Estimated by a model fitted to DFT

We ran ML-estimated r²SCAN+rVV10 on I4/mcm TiSb$_2$(112) with a P2$_1$/c MoO$_2$(010) overlayer and found that its work of separation W$_{sep}$ is 1.6 J/m^2.